Surrogate-model predictions for possibly hypothetical materials.

amorphous Ir62Mg19Ga19 by ML-DFT-r2SCAN (remark: a learned potential made the glass) -> density 13.44 g/cm³
Ta3SeBr4Cl3 (10-13) surface (P3m1) by ML-r2SCAN+rVV10 -> ionization potential 5.38 eV